The following values are all machine-learning estimates of the named functional's results, rather than calculations or measurements. Some random noise has been added.

If surrogate r2SCAN meta-GGA is used for CuAl2-type dinickel boride (112) coated with silver(111), with 9.9e14 hydrogen atoms per square centimetre at the boundary (remark: not checked against measurements), the resulting relaxed work of adhesion is 1.3 J/m2.
System: a Te substitutional on O neighboring interstitial Fe (Te$_{\mathrm{O}}$–Fe$_{\mathrm{i}}$) in antiferrodistortive SrTiO$_{3}$; functional: surrogate HSE06 hybrid DFT; association energy for neutral pair from neutral constituents (positive if bound): 0.2 eV.
For the defect in diamond cubic Si (Fd-3m) made by adding an extra sulfur atom between lattice sites to a complex of one vacancy and four N on adjoining lattice sites (remark: all defects neutral), the surrogate HSE06 hybrid DFT incremental interstitial binding energy is 1.2 eV.
The surrogate r2SCAN meta-GGA data give the work of adhesion (energy per area to part the interface into relaxed surfaces, leaving the impurity where the energy is lower) for rhombohedral MoB2-type molybdenum diboride (01-12) covered first with 1.3e15 atoms/cm² of hydrogen and then with CuZn(110) (remark: not checked against measurements) as 0.8 J/m2.
Estimated relaxed separation work for platinum(001) deposited over an amount of hydrogen equivalent to 1 ML on rutile-type iridium oxide (110) (remark: this method has passed no lab check, and failed one on pairs that react) (surrogate r2SCAN+rVV10): 1.08 J/m2.
For a system consisting of an arsenic–barium defect pair (As(Hf)–Ba(Hf)) in ferroelectric orthorhombic HfO2, the surrogate HSE06 hybrid DFT Eb (energy released on pairing) for neutral defects is 5.3 eV.
Modelling a vacancy on the B sublattice neighboring a Ni interstitial in hexagonal boron nitride with surrogate HSE06 hybrid DFT, one finds that the pair binding energy (positive = bound) for neutral defects is about 7.9 eV.
System: the interface between Pt3Sn(111) and V-terminated aluminium diboride-type vanadium diboride (0001) containing a sheet density of 3.0e14 aluminum atoms per cm² (remark: this method has passed no lab check, and failed one on pairs that react); functional: surrogate r2SCAN+rVV10; relaxed separation work (lower of the values for leaving the impurity on the film or on the substrate): about 4.56 J/m2.
For an overlayer of osmium(0001) on wurtzite-type zinc oxide (10-10) with 1/4 ML of oxygen at the buried interface (remark: not checked against measurements), surrogate r2SCAN meta-GGA gives the relaxed work of adhesion as 0.6 J/m2.
